Estimates, from a fitted model

Columns: ML-estimated modulus of rigidity [GPa]; ML-estimated thermal conductivity [W/(m K)]
Cs4Ca3ClF13 16 0.97
Pd0.3Pt0.7B5.87 130 27.6
Sr2CdSb2 21 0.97
TiCo0.06Ni0.94Mo0.028O3 80 4.52
Ti0.97Ga0.03 47 17.2
Ti0.99Ga0.01 47 20.7
BaS8 9 1.07
Pr4Hf3S12 40 1.15
Ti3Si0.51Sn0.49C2 [P63/mmc, hexagonal] 130 30.3
WCePt 43 7.0
LaPd2Pt2 55 30.5
RbSbO2 13 1.55
VTaCr2O8 80 4.55
NaSrF3 [Pm-3m, cubic] 30 2.79
GdCd4Al3O10 51 2.47
Ta14Te5 71 11.2
Zn3Al2Ge3O12 80 4.11
Ce2Gd4Cd3Co4Pt2 30 4.79
Ti1.24Pt2.76 [Im-3m, cubic] 100 19.2
HfN0.098C0.882 200 31.7
Ba0.42Ni4Sb9.4Sn2.6 41 13.1
Gd2SrAl1.9Y0.1O7 110 3.03
Ag2CS 12 0.88
AlV2 [Fd-3m, cubic] 80 18.4